Machine-learning estimates, not calculations

Ti3Al(0001)/Rh(111) junction by ML-estimated r2SCAN+rVV10 -> work of separation W_sep 5.89 J/m^2
La(111) bonded to FeSi-type RhSi(110) by ML-estimated r2SCAN+rVV10 (remark: this method has passed no lab check, and failed one on pairs that react) -> work of separation W_sep 3.09 J/m^2